Q: What does ML-r²SCAN+rVV10 with HSE06 band edges give for ML MoSi2N4/titanium ditelluride (remark: this method failed a lab check)?
A: The electron barrier is 1.36 eV.

Task: estimate the ML-r²SCAN+rVV10 with HSE06 band edges result for ML gallium(II) sulfide/nickel disilicide (110) (remark: this method failed a lab check).
Answer: electron barrier 1.08 eV

Task: estimate the ML-r²SCAN+rVV10 with HSE06 band edges result for ML bismuth oxychloride/hafnium ditelluride (remark: this method failed a lab check).
Answer: electron barrier 0.19 eV

Task: estimate the ML-r²SCAN+rVV10 with HSE06 band edges result for ML phosphorene/antimony (01-12) (remark: this method failed a lab check).
Answer: electron barrier 0.50 eV

Task: estimate the ML-r²SCAN+rVV10 with HSE06 band edges result for monolayer MoSi2N4 on TiSe2 (remark: this method failed a lab check).
Answer: electron barrier 1.79 eV

Q: What does ML-r²SCAN+rVV10 with HSE06 band edges give for ML platinum ditelluride/indium (001) (remark: this method failed a lab check)?
A: The electron barrier is 0.67 eV.

Q: What does ML-r²SCAN+rVV10 with HSE06 band edges give for monolayer SnSe on TiN(110) (remark: this method failed a lab check)?
A: The electron barrier is 0.80 eV.

Q: What does ML-r²SCAN+rVV10 with HSE06 band edges give for monolayer TiS3 on Ru(10-10) (remark: this method failed a lab check)?
A: The electron barrier is 0.05 eV.

Task: estimate the ML-r²SCAN+rVV10 with HSE06 band edges result for monolayer HfS2 on Co(0001) (remark: this method failed a lab check).
Answer: electron barrier 0.30 eV

Task: estimate the ML-r²SCAN+rVV10 with HSE06 band edges result for ML bismuth selenide/AuIn2 (111) (remark: this method failed a lab check).
Answer: electron barrier -0.85 eV

Q: What does ML-r²SCAN+rVV10 with HSE06 band edges give for ML zirconium disulfide/tantalum nitride (110) (remark: this method failed a lab check)?
A: The electron barrier is 0.40 eV.

Task: estimate the ML-r²SCAN+rVV10 with HSE06 band edges result for ML WSSe (S side down)/zinc (0001) (remark: this method failed a lab check).
Answer: electron barrier 0.37 eV

Task: estimate the ML-r²SCAN+rVV10 with HSE06 band edges result for ML zirconium disulfide/titanium nitride (100) (remark: this method failed a lab check).
Answer: electron barrier 0.28 eV

Q: What does ML-r²SCAN+rVV10 with HSE06 band edges give for ML antimonene/thallium (0001) (remark: this method failed a lab check)?
A: The electron barrier is 0.55 eV.

Q: What does ML-r²SCAN+rVV10 with HSE06 band edges give for ML hafnium diselenide/magnesium (10-10) (remark: this method failed a lab check)?
A: The electron barrier is 0.16 eV.

Task: estimate the ML-r²SCAN+rVV10 with HSE06 band edges result for monolayer ZrSe2 on Ta(110) (remark: this method failed a lab check).
Answer: electron barrier 0.41 eV